* SrCd2InEr in I4mm: ML-r²SCAN reflectance at a wavelength of 633 nm 56.9 %
* Bi2 Pt1 Sn3 Sr3 in No. 189: ML-r2SCAN+rVV10 hyperbolic spectral bandwidth Δ(ħω) 0.000 eV
* Mn1 N2 Nb1 Ti1 in No. 129: ML-r²SCAN reflectance at a wavelength of 650 nm 52.4 %
* KThNbAs8O21 in R3m: ML-r2SCAN shifted to the HSE06 gap long-wavelength birefringence 0.0180
* BaPt2AlBi in P21/m: ML-r2SCAN+rVV10 Im(ε) at 633 nm 16.0
* Ba6 In1 Pt1 Zn1 in No. 149: ML-r²SCAN reflectance at a wavelength of 550 nm 53.1 %
* Au1 P1 Pd2 Sb1 in No. 225: ML-r²SCAN formation energy with SOC -0.18 eV/atom
* Ca3Fe2Sb4 in C2/m: ML-r2SCAN+rVV10 interband part of Im ε(ω) at a photon energy of 1.5 eV 17.2
* aluminium monoxide in No. 44: ML-r²SCAN polaron binding energy for electrons 109 meV
* Fe4AlGe in C2/m: ML-r²SCAN phonon free energy F<sub>ph</sub>(1000 K) -315 meV per atom
* Li2MnSiSe2S2 in Fmm2: ML-r²SCAN Debye temperature (Θ<sub>D</sub>) 279 K
* Cs1 Ho1 S4 Si1 in No. 19, absolute temperature 300 K: ML-r2SCAN+rVV10 lattice thermal conductivity κ<sub>L</sub> for 100 nm grains 0.87 W/(m K)